Values estimated by a neural network for real and hypothetical materials (not first-principles results)

With ML-r²SCAN+U+rVV10, we obtain for monoclinic FeWO<sub>4</sub>(110) in No. 12 an ionization potential of 5.36 eV.
Calculations on GaAs/AlAs0.3125P0.6875 on GaP(001) with ML-HSE06+SOC (remark: this method failed a lab check) yield an electron barrier from the first layer into the second of -0.53 eV.
With ML-r²SCAN with hybrid band edges, we obtain for the GaN/amorphous Dy<sub>2</sub>Si<sub>2</sub>O<sub>7</sub> interface (remark: a learned potential made the glass; this method failed a lab check; 4f levels left out) an electron barrier of 2.78 eV.
With ML-r²SCAN+rVV10, we obtain for Mg2(ScO3)(OH) in P21 (remark: without LO-TO splitting) a highest zone-center phonon of 3159 cm-1.
Calculations on S substituting for Cl (SCl) in tetragonal BiPaCl<sub>8</sub> in No. 82 with an ML model of the study of a defect (r²SCAN+rVV10, against HSE06's band edges) (remark: further charges may be stable) yield a defect's formation energy in mid-gap, under the growth that favours it of 1.28 eV.
With ML-r2SCAN, we obtain for monoclinic Sr<sub>2</sub>Dy<sub>2</sub>Cu<sub>4</sub>Mg<sub>2</sub>S<sub>9</sub> in No. 12 a bulk modulus of 70 GPa.
Calculations on monolayer MoSi<sub>2</sub>N<sub>4</sub>/HfTe<sub>2</sub> with ML-r²SCAN+rVV10 yield a unrelaxed work of separation of 0.27 J/m².
Calculations on monoclinic Rb<sub>3</sub>NaNb<sub>6</sub>Mo<sub>2</sub>O<sub>23</sub>(10-1) in No. 14 (from the bulk band edges) with ML-HSE06 yield an ionization potential of 7.51 eV.